These calculated values have been blurred a little, so none is exact

* α-GaN, C(N)–V(N) pair: approximate hybrid DFT (HSE06) complex binding energy ((C(N)-V(N))•• from C(N)× + V(N)••, > 0 is attractive) 1.39 eV
* α-quartz SiO2 (P3221), Al on Si's site next to Hf on Si's site: approximate hybrid DFT (HSE06) complex binding energy ((Al(Si)-Hf(Si))′ from Al(Si)′ + Hf(Si)×, > 0 is attractive) 0.35 eV
* monoclinic ZrO2, Cl(O)–La(Zr) pair: approximate hybrid DFT (HSE06) complex binding energy (EF = Ev + Eg/2, > 0 is attractive) 0.47 eV
* w-AlN, Ge(Al)–H(i) pair: approximate hybrid DFT (HSE06) complex binding energy (EF = Ev + Eg/2, > 0 is attractive) -0.26 eV
* diamond cubic Si (#227), Zn(Si)–Fe(i) pair: approximate hybrid DFT (HSE06) complex binding energy (p-type limit, EF = Ev, > 0 is attractive) 0.86 eV
* hafnon (HfSiO4), N(O)–V(O) pair: approximate hybrid DFT (HSE06) complex binding energy (EF = Ev + Eg/2, > 0 is attractive) 0.76 eV
* theta-Al2O3 (C2/m), F on O's site next to a vacancy of Al: approximate hybrid DFT (HSE06) (remark: v_Al(-3) may not be converged) complex binding energy (n-type limit, EF = Ec, > 0 is attractive) 2.24 eV
* baddeleyite-type HfO2, La(Hf)–Si(Hf) pair: approximate hybrid DFT (HSE06) complex binding energy (EF = Ev + Eg/2, > 0 is attractive) 0.73 eV
* ZnGaInO4 (#10), Zn(Ga)–H(i) pair, ordered alloy: approximate hybrid DFT (HSE06) complex binding energy (neutral defects, > 0 is attractive) 2.86 eV
* 4H-SiC (#186), O(C)–H(i) pair: approximate hybrid DFT (HSE06) complex binding energy (EF = Ev + Eg/2, > 0 is attractive) 1.84 eV
* ZrHfO4 (#7), La(Zr)–N(O) pair, ordered alloy: approximate hybrid DFT (HSE06) complex binding energy (neutral defects, > 0 is attractive) 1.26 eV
* β-Ga2O3 (#12), Ge(Ga)–Sn(Ga) pair: approximate hybrid DFT (HSE06) complex binding energy (Fermi level at the host's own trapped hole's level, > 0 is attractive) 0.09 eV